Surrogate-model predictions

Task: estimate the surrogate HSE06 result for the Zr$_\text{Hf}$–Se$_\text{O}$ pair in polar orthorhombic HfO$_{2}$ (Pca2$_{1}$).
Answer: binding energy (positive if they attract) (Se_O(+6) + Zr_Hf(0) → Se_O–Zr_Hf(+6)) 0.07 eV

Q: What does ML-estimated HSE06 give for Cr on Si's site next to interstitial O in 4H-SiC (P63mc)?
A: The binding energy (positive if they attract) (Cr_Si(-1) + O_i(0) → Cr_Si–O_i(-1)) is 0.93 eV.

Q: What does ML-predicted HSE06 give for the Te$_\text{O}$–Cl$_\text{O}$ pair in beta-Ga$_{2}$O$_{3}$ (remark: shallow levels aren't counted)?
A: The transition level above valence band (+3/+1) is 1.37 eV.

Task: estimate the ML-HSE06 result for Ca on Ga's site next to interstitial Cu in wurtzite GaN (P63mc).
Answer: binding energy (positive if they attract) (Fermi level at the conduction band's bottom) 0.8 eV

Q: What does surrogate HSE06 give for the Re$_\text{Al}$–La$_\text{Al}$ pair in α-Al$_{2}$O$_{3}$ (R$\bar{3}$c) (remark: shallow levels aren't counted)?
A: The transition level above valence band (+2/+1) is 2.99 eV.

Q: What does estimated HSE06 give for the Na$_\text{In}$–Mo$_\text{In}$ pair in cubic In$_{2}$O$_{3}$?
A: The binding energy (positive if they attract) (between neutral defects) is 4.91 eV.

Task: estimate the ML-HSE06 result for Ag on Ga's site next to Sn on Ga's site in zinc-blende GaAs (F-43m).
Answer: binding energy (positive if they attract) (Fermi level at the valence band's top) 0.1 eV

Task: estimate the ML-predicted HSE06 result for Ga on O's site next to Na on La's site in hexagonal La2O3 (P-3m1) (remark: shallow levels aren't counted).
Answer: transition level above valence band (-3/-4) 4.65 eV

Task: estimate the ML-HSE06 result for the Li$_\text{Zn}$–Ca$_\text{Zn}$ pair in wurtzite ZnO (P6$_{3}$mc) (remark: shallow levels aren't counted).
Answer: transition level above valence band (0/-1) 0.29 eV

Task: estimate the ML-predicted HSE06 result for Sn on Zr's site next to Ti on Zr's site in monoclinic ZrO2 (P21/c).
Answer: binding energy (positive if they attract) (Sn_Zr(0) + Ti_Zr(-1) → Sn_Zr–Ti_Zr(-1)) 0.05 eV

Task: estimate the ML-estimated HSE06 result for the O$_\text{i}$–Ag$_\text{Si}$ pair in diamond cubic Si (remark: shallow levels aren't counted).
Answer: transition level above valence band (+1/0) 0.3 eV

Q: What does estimated HSE06 give for the F$_\text{O}$–Be$_\text{Si}$ pair in quartz (SiO$_{2}$) (P3$_{2}$21)?
A: The binding energy (positive if they attract) (Fermi level at mid-gap) is 4.44 eV.